Learned estimates of DFT results for known or invented materials:

| Formula | Symmetry | System | Functional | E$_{vac}$ − E$_{F}$ [eV] |
|---|---|---|---|---|
| (101) In$_{2}$SbO$_{6}$ surface | No. 136 | - | ML-r²SCAN | 6.60 |
| BaSrRuNbO6 | P63/mmc | (10-12) surface | ML-r²SCAN | 4.05 |
| (112) NiCu$_{2}$Al$_{7}$ surface | No. 128 | - | ML-r²SCAN | 4.25 |
| Hf5N2 | C2/c | (310) surface | ML-r²SCAN | 3.70 |
| Mg3C | R-3m | (0001) surface | ML-r²SCAN | 4.00 |
| (041) Y$_{2}$RhB$_{6}$ surface | No. 55 | - | ML-r²SCAN | 3.69 |
| (001) Ti$_{3}$Fe surface | No. 63 | - | ML-r²SCAN | 3.93 |
| InSc6N3 | P21/m | (20-1) surface | ML-r²SCAN | 3.90 |
| HoNb3 | Pmmn | (021) surface | ML-r²SCAN | 3.42 |
| (0001) Be$_{5}$Si$_{5}$Ir$_{4}$Rh$_{6}$ surface | No. 146 | - | ML-r²SCAN | 4.87 |
| (0001) Ti$_{4}$TaN$_{2}$ surface | No. 194 | - | ML-r²SCAN | 4.72 |
| (12-31) Ru$_{4}$Au$_{3}$ surface | No. 176 | - | ML-r²SCAN+rVV10 | 5.10 |
| (001) Au$_{4}$Ga surface | No. 11 | - | ML-r²SCAN | 4.83 |
| Y2Sb2H | P-4m2 | (001) surface | ML-r²SCAN+rVV10 | 4.48 |
| Si3Au | Pm-3m | (110) surface | ML-r²SCAN | 4.64 |
| (010) BiTe$_{5}$ surface | No. 63 | - | ML-r²SCAN+rVV10 | 4.78 |